Neural-network predictions for known or invented materials (not calculations):

[ML-r²SCAN with HSE06 band edges] Ag2W2O7 (P-1, no. 2), Cl_O defect (remark: further charges may be stable): (0/+1) CTL above the VBM = 2.13 eV
[ML-r²SCAN with HSE06 band edges] Sr2ScGaS5 (Cmc2_1, no. 36), P_S defect (remark: further charges may be stable): (0/+1) CTL above the VBM = 0.92 eV
[ML-DD-RSH-CAM] MoFe2P12 (Pbcn, no. 60), H_i defect (remark: further charges may be stable): (0/+1) CTL above the VBM = 0.47 eV
[ML-DFT-HSE06] ordered Mg0.5Zn0.5O (R-3m, no. 166), N_O defect (remark: further charges may be stable): (0/+1) CTL above the VBM = 0.93 eV
[ML-r²SCAN with HSE06 band edges] YbSiF7 (P2_1, no. 4), Si_i defect (remark: further charges may be stable): (0/+1) CTL above the VBM = 5.30 eV
[ML-r²SCAN with HSE06 band edges] Rb4Mg3H10 (P1), H vacancy (remark: further charges may be stable): (0/+1) CTL above the VBM = 2.76 eV
[ML-DFT-HSE06] Mg5ZnO6 (C2/m, no. 12), Mn_Mg defect (remark: further charges may be stable): (0/+1) CTL above the VBM = 2.31 eV
[ML-DD-RSH-CAM] FeO (Fm-3m, no. 225), O_i defect (remark: further charges may be stable): (0/+1) CTL above the VBM = 0.86 eV